SrLaCu2Sb2 (space group P-3m1, no. 164) by ML-r2SCAN+rVV10 => Re εr at 633 nm wavelength 11
LaRhIr2 (space group Pm, no. 6) by ML-DFT-r2SCAN => Re εr at 633 nm wavelength -8
Pt2PdSn3 (space group P4/nmm) by ML-DFT-r2SCAN => Re εr at 633 nm wavelength -7
Zr7NbN8 (space group P-6m2) by ML-DFT-r2SCAN => Re εr at 633 nm wavelength -11
Ce5Y5Sn2Pt4 (space group C2) by ML-DFT-r2SCAN => Re εr at 633 nm wavelength 0
TiPtNb2Zn (space group P2_1/m, no. 11) by ML-DFT-r2SCAN => Re εr at 633 nm wavelength -4
Pd8Co3P2 (space group Cmmm, no. 65) by ML-DFT-r2SCAN => Re εr at 633 nm wavelength -5
MgZr3Pt4 (space group R-3m, no. 166) by ML-DFT-r2SCAN => Re εr at 633 nm wavelength -5